# Machine-learning estimates for real and hypothetical materials (not simulated directly)

[ML-HSE06+SOC] GaAs1−xSbx (x = 0.8125)/Si heterojunction, strained to InP (001) (remark: this method failed a lab check): valence band step from Si to GaAs0.1875Sb0.8125 = 0.59 eV
[ML-r2SCAN+rVV10, averaged at 300 K] Mg4ZnTe5 in R3m: average hole effective mass = 0.98 m_e
[ML-PBEsol] CaV2CoSi4Te in #44: bulk resistivity at room temperature = 77 μΩ-cm
[ML-r2SCAN+rVV10] AgNbO(SiO3)2 in #63, neutral point defect Vac_O, O-rich regime: formation energy = 4.65 eV
[ML-HSE06] Li2AuInSb2 in #33: ΔEf = -0.45 eV atom⁻¹
[ML-r²SCAN] IrSi contact on CdS(0001): interfacial energy σ = 1.48 J m⁻²
[ML-r2SCAN+rVV10] V(110) on TaSi2(0001) (C40 structure) (remark: this method failed a lab check): work of separation = 5.22 J m⁻²
[ML-r2SCAN+rVV10 with HSE06 band edges] interface between Pd(111) and YOF(0001): n-type barrier height = 3.85 eV
[ML-r²SCAN] MgScC2 in #166: bulk modulus = 122 GPa
[ML-r2SCAN+rVV10 with HSE06 band edges] Ga2TeS2 in #109, point defect F_S (remark: further charges may be stable): acceptor ionization energy (0/-1) = 1.71 eV
[ML-r²SCAN] PbMgCuO4 in #74: ΔEf = -1.46 eV atom⁻¹
[ML-r2SCAN+rVV10] LiYZnCl6 in #163: ΔEf = -2.13 eV atom⁻¹
[ML-r2SCAN+rVV10] Li4Ca15In6Bi6Se17 in #36: effective mass of holes = 0.50 m_e
[ML-r²SCAN] SnP2O7 in #148, Sn_P + P_Sn antisite pair, charge: 0: antisite pair formation energy (nearby sites) = 4.11 eV
[ML-r2SCAN+rVV10] (100) O3P4 surface in #43: γ_surf = 0.22 J m⁻²
[ML-r2SCAN with hybrid band edges] Sc0.9P0.1O1.6/4H-SiC gate stack (remark: a learned potential made the glass; this method failed a lab check): conduction band offset (Sc0.9P0.1O1.6 relative to 4H-SiC) = 0.98 eV